Estimated by a model fitted to DFT

| Crystal | Method | Remark | Work of separation [J/m^2] |
|---|---|---|---|
| rhombohedral As(0001) on L12 NbRh3(100) | ML-estimated r2SCAN+rVV10 | - | 2.56 |
| tetragonal CuAu(110) on β-Ta2N(0001) | ML-estimated r2SCAN+rVV10 | - | 4.45 |
| I-4 Zr3Te(110) on P63/mcm Sc5Si3(10-10) | ML-estimated r2SCAN+rVV10 | - | 3.3 |
| P6/mmm YCo5(10-10) on P-3m1 Sb2Te(0001) | ML-estimated r2SCAN+rVV10 | - | 1.92 |
| hexagonal Pt2Si3(0001) on cubic GaAs(110) | ML-estimated r2SCAN+rVV10 | this method failed a lab check: work of separation | 1.18 |
| tetragonal PbClF(001) on rhombohedral CuAlO2(01-12) | ML-estimated r2SCAN+rVV10 | - | 0.46 |
| P63/mmc Pt2B(0001) on P63/mmc Er(0001) | ML-estimated r2SCAN+rVV10 | - | 4.59 |
| CrSi2-type NbGe2(10-10) on tetragonal TiAl(101) | ML-estimated r2SCAN+rVV10 | - | 3.27 |